Machine-learning estimates (not simulated directly):

[ML-HSE06 + SOC] Al0.1875Ga0.8125As/In0.5Ga0.5P on Al0.75Ga0.25P(001) (remark: this method failed a lab check): CBO (In0.5Ga0.5P relative to Al0.1875Ga0.8125As) = -0.09 eV
[ML-HSE06 + SOC] Si0.5625Ge0.4375/Si0.71875Ge0.25Sn0.03125 on Si0.9375Ge0.0625(001) (remark: this method failed a lab check): CBO (Si0.71875Ge0.25Sn0.03125 relative to Si0.5625Ge0.4375) = -0.08 eV
[ML-HSE06 + SOC] junction between InP and In0.1875Al0.125Ga0.6875P, (001) orientation, at the in-plane lattice constant of GaP (remark: this method failed a lab check): CBO (In0.1875Al0.125Ga0.6875P relative to InP) = 0.44 eV
[ML-HSE06 + SOC] junction between Al0.5In0.5As and Zn0.0625Cd0.25Mg0.6875Se, (001) orientation, at the in-plane lattice constant of AlAs0.625Sb0.375 (remark: this method failed a lab check): CBO (Zn0.0625Cd0.25Mg0.6875Se relative to In0.5Al0.5As) = 0.07 eV
[ML-HSE06 + SOC] Si0.3125Ge0.6875/Ge on Si0.375Ge0.625(001) (remark: this method failed a lab check): CBO (Ge relative to Si0.3125Ge0.6875) = 0.10 eV
[ML-HSE06 + SOC] junction between In0.5Ga0.5As0.9375Sb0.0625 and Cd0.5Hg0.5S, (001) orientation, at the in-plane lattice constant of InP (remark: this method failed a lab check): CBO (Hg0.5Cd0.5S relative to In0.5Ga0.5As0.9375Sb0.0625) = -0.36 eV
[ML-HSE06 + SOC] junction between Ga0.625Al0.375As and GaP, (001) orientation, at the in-plane lattice constant of GaP (remark: this method failed a lab check): CBO (GaP relative to Al0.375Ga0.625As) = 0.13 eV
[ML-HSE06 + SOC] junction between AlSb0.9375As0.0625 and InAs, (001) orientation, at the in-plane lattice constant of CdS0.6875Se0.3125 (remark: this method failed a lab check): CBO (InAs relative to AlAs0.0625Sb0.9375) = -1.17 eV